Estimates, from a fitted model

For each compound: ML-estimated shear modulus [gigapascals]; ML-estimated enthalpy of formation from the elements [eV atom⁻¹]; ML-estimated melting point T_m [K]; ML-estimated bulk modulus B [GPa]
Lu0.97Yb0.03 | 28 -0.10 1817 48
Lu3TaV3CrO16 | 57 -3.02 1911 140
Sr3.9Ca0.1I6O | 11 -2.19 1044 24
Ti4Fe2Sr2O13 | 78 -2.98 1772 160
Zn6Si2Co4Ge3 | 64 -0.24 1098 130
Y2Te3 | 22 -1.61 1798 39
BaCoPO | 44 -1.72 1588 90
MgBaGe2O6 | 45 -2.57 1602 80
Sc6RuRh6 | 60 -0.91 1874 160
InClO | 22 -1.70 1362 37
Ag2Ce3La2 | 11 -0.14 877 31
Ce0.49Ho0.51 | 18 -0.06 1203 29
CuGe3Br2O4 | 16 -1.27 795 24
Ir2NaKS5 | 33 -0.76 1323 65
AlH2 | 16 0.00 531 22
TmV3C | 71 -0.40 1963 150